Rough figures, taken from calculations and perturbed at random.

Note on Ge_C-O_C in cubic diamond (C): (2-/1-) thermodynamic transition level above the valence band edge with approximate r2SCAN meta-GGA is 4.3 eV.
In approximate HSE06 hybrid DFT, the binding energy Eb ((F_O-N_O)•••• formed from F_O• + N_O•••, energy cost of separating the pair) associated with F_O-N_O in InGaZnO₄ (No. 10, ordered alloy) (remark: F_O–N_O(+4) may not be converged; the host may rearrange around N_O(+3); N_O(+3) may not be converged) is -1.57 eV.
Question: For sulfur occupying the arsenic site at the boundary between the In₀.₂₅Ga₀.₇₅As layer and the underlying GaAs(001) (at a coverage of 1.56 × 10¹⁴ atoms cm⁻²), what is the interfacial segregation energy relative to bulk GaAs in approximate HSE06 hybrid DFT? Answer: about -0.13 eV.
Modelling Li_Al-v_N in wurtzite AlN with approximate PBE0, one finds that the (2-/1-) thermodynamic transition level above the valence band edge is about 5.96 eV.
When a complex of silicon-site vanadium and the hydrogen interstitial in 4H-SiC is treated with approximate HSE06 hybrid DFT, the binding energy Eb (neutral pair from neutral constituents, energy cost of separating the pair) is 1.78 eV.
Property: Ec(LaOBr) - Ec(MoO₃); system: a vertical LaOBr/MoO₃ heterostructure of monolayers; approximate r2SCAN+rVV10 with HSE06 band edges value: about 4.6 eV.
If you need the rigid work of separation for single-layer HfS₂ in contact with Sb(0001), approximate r2SCAN+rVV10 gives about 0.10 J/m2.
For vacancy-assisted diffusion of substitutional niobium on zirconium sites in ZrO₂ (No. 14, monoclinic, charge state -3), we find the approximate r2SCAN meta-GGA maximum saddle-point energy of jumps in which the solute moves to be 3.36 eV.
Q: What is the approximate r2SCAN meta-GGA impurity energy difference (Al₀.₂₅Ga₀.₇₅N bulk minus GaN bulk) for indium substituted for aluminum or gallium at the interface between Al₀.₂₅Ga₀.₇₅N and the GaN(0001) substrate (at a coverage of 2.85 × 10¹⁴ atoms cm⁻²)? A: about -0.05 eV.
Turning to C in place of Ge or Si at the interface of Si on Si0.75Ge0.25(001) (1.66×10¹⁴ per cm²) (remark: the alloy is an ordered stand-in), the approximate HSE06 hybrid DFT change in the band offsets of Si relative to Si₀.₇₅Ge₀.₂₅ amounts to 0.0 eV.
For C on O's site next to P on Si's site in alpha-quartz SiO2 (P3221), the binding energy Eb (neutral pair from neutral constituents, energy cost of separating the pair) expected from approximate HSE06 hybrid DFT is about 4.3 eV.
Checked the approximate r2SCAN meta-GGA lowest energy found at a separation of 3.89 Å relative to the nearest-neighbor pair (charge state 0) for N_O-O_N in sinoite (Si₂N₂O) and got about 0.60 eV.
For a system consisting of tantalum containing dissolved oxygen at 400 kelvin, the approximate r2SCAN meta-GGA solute segregation energy at the strongest trapping site is -1.28 eV.
